ML estimates for materials that may not exist:

Within ML-r2SCAN meta-GGA, HfOSe (P4/nmm) is found to have a mean electron mass of 0.53 electron masses.
CuSr4O5 (I-4) was studied in ML-r2SCAN meta-GGA, where its mean linear thermal expansion at 300 K equals 13.0 ppm/K.
the (001) TiPS surface (Immm) was studied in ML-r2SCAN meta-GGA, where its surface energy equals 0.63 J/m².
Within ML-r²SCAN+rVV10 with HSE06 band edges, an orthorhombic YCuS2(100)/cubic LiF(100) stack is found to have a valence offset (film less substrate) of 4.86 eV.
Within ML-r²SCAN with HSE06 band edges, substitutional Zn on the Ga site in Ga3RaF11 (Pm-3m) (remark: further charges may be stable) is found to have a transition level above valence band (0/-1) of 2.90 eV.
Within ML-r²SCAN+rVV10, Sc4In4NiZnF30 (P-1) is found to have an estimated band gap of 1.76 eV.
bilayer AlGeTe was studied in ML-r²SCAN+rVV10 (remark: this method failed a lab check), where its work of separation equals 0.241 J/m².
Within ML-r2SCAN meta-GGA, the (101) surface of ZnAsS (Pmn21) is found to have an adsorption energy of NH3 by r2SCAN of -1.02 eV.